Approximate values from a learned model for real and hypothetical materials (not simulated directly):

PbSn₀.₅Ti₀.₅O₃/PbTiO₃ heterostructure, (001) orientation, at the in-plane lattice constant of CaZr₀.₇₅Hf₀.₂₅O₃ by an ML model of a dielectric-dependent hybrid with spin–orbit coupling (remark: this method failed a lab check) → valence band offset (PbSn₀.₅Ti₀.₅O₃ relative to PbTiO₃) -0.34 eV
a-Si₀.₄₄Sc₀.₃₂Mg₀.₂₄O₁.₆ by ML-DFT (r2SCAN) (remark: a learned potential made the glass) → ΔE_f -3.17 eV/atom
amorphous Sn48Zn30Si13Al9 oxide by ML-DFT (r2SCAN) (remark: a learned potential made the glass) → static relative permittivity ε_r 12.5
a-Ga₀.₈₈Sr₀.₁₂OxNy (N/(N+O) = 0.33) by ML-DFT (r2SCAN) (remark: a learned potential made the glass) → ΔE_f -1.79 eV/atom